Estimates, from a fitted model

# ML-estimated formation enthalpy [eV/atom]; ML-estimated volume per atom V₀ [Å³]; ML-estimated Young's modulus [GPa]; ML-estimated bulk modulus K [gigapascals]; ML-estimated thermal conductivity [W/mK]
O5 Ru2, -1.0 10.82 220 170 9.9
Pb0.4Sr0.6O, -2.3 17.62 100 72 1.50
NaGaGe, -0.22 22.2 50 36 2.96
Be1 Cu2 Se4 Sn1, -0.49 21.4 76 66 3.30
Co3 Gd2 Pt5, -0.64 16.28 160 160 18.3
Au1 Lu3 O6, -3.0 12.97 200 170 3.37
Al1 Br1 (P4_2/ncm, no. 138), -0.9 27.1 29 19 2.21
Gd22 Ir5 Pd9, -0.71 24.4 61 70 4.55
O1 P2 Si2, -1.0 18.23 79 46 11.2
LiNb0.9Ta0.1In0.01O3, -2.8 10.64 160 120 3.27
Al1 C2, 0.19 10.69 190 130 49.3
Sn5 V2, -0.08 20.9 120 76 2.17
O7 Ti1 V2, -2.6 15.24 90 58 3.94
Ca2 K2 O3, -2.4 17.98 77 59 3.30
As2 F12 Sr1 (P-1, no. 2), -2.7 14.21 27 19 1.43
NiAg3GeSbS6, -0.32 20.8 50 48 0.293
B2 Cu2 Rh1, -0.15 10.05 210 190 21.4
TbSbO4, -2.7 12.89 170 160 4.97
SbS0.3Se0.7I, -0.29 30.7 27 21 0.73
Ca1 F3 Na1, -3.7 13.81 78 57 3.66
As1 Tl1, 0.00 28.5 51 49 3.90
B1 Rh1 Sn1, -0.33 14.39 170 170 21.0
Cl4 O1 S1, -0.52 25.5 10 7.0 1.24
NiAs0.73P2.19, -0.28 15.44 170 120 12.5
Al1 Ba3 Mg1 P5 Si1, -1.0 25.9 73 51 1.46
Cl3 In1, -1.4 26.5 20 13 1.69
Rb2SeBr6 (Fm-3m), -1.0 32.3 20 16 0.57
In2 Se3 Te2, -0.40 29.8 36 23 0.57
Br2 H2 O7 Sr1, -0.8 13.74 44 32 1.08
Na2 Pd2, -0.16 18.25 60 58 138
Al0.5In3Co0.5, -0.08 21.9 59 64 30.0
Mn6Ni1.08N4.32, -0.43 10.51 200 140 10.8